Approximate values from a learned model.

FrNiInF6 in Imma was studied in ML-r2SCAN+U, where its modulus of elasticity in shear equals 28 GPa. Within ML-r2SCAN, the (211) surface of GaVO4 in I-43d is found to have a surface energy per unit area of 0.7 J/m2. KYS2(10-14) (R-3m) on Pd13Te3(111) (Fd-3m) was studied in ML-r2SCAN+rVV10 (remark: this method failed a lab check), where its work of separation per unit area equals 1.6 J/m2. Within ML-HSE06, a-GaAsSbS (atomic ratio Ga:As:Sb:S = 17:45:8:30) (remark: a learned potential made the glass) is found to have a predicted band gap Eg excluding band-tail states of 1.8 eV. Within ML-r2SCAN+rVV10, the NiGe(011)–Li(110) interface (remark: this method failed a lab check) is found to have an interface separation energy of 2.2 J/m2. Mg3Ag2F8 in P2/m was studied in ML-HSE06, where its predicted electronic band gap equals 4.1 eV. the Zn(0001) (P6_3/mmc)/Te2SO7(110) (Pmn2_1) contact was studied in ML-r2SCAN+rVV10 with HSE06 band edges (remark: this method failed a lab check), where its n-type SBH equals 1.8 eV. La3C2 in P-3m1 was studied in ML-r2SCAN, where its bulk modulus equals 35 GPa. Within ML-r2SCAN, crystalline Ru3Ti on amorphous ZrO2 (remark: a learned potential made the glass) is found to have a work of separation with slabs frozen at the interface geometry of 3.2 J/m2. Within ML-r2SCAN, Gd2Hf2O5Te2 in I4/mmm (at 300 kelvin) is found to have an isotopically pure lattice thermal conductivity of 6 W/m-K. Within ML-r2SCAN, Sr5Si4 in C2/m is found to have a ρ(300 K) of 116 μΩ·cm. Within ML-r2SCAN with hybrid band edges, the InP/a-Dy0.8Si0.2O1.6 interface (remark: a learned potential made the glass; this method failed a lab check; 4f levels left out) is found to have a conduction-edge offset (barrier for electrons) of 2.7 eV.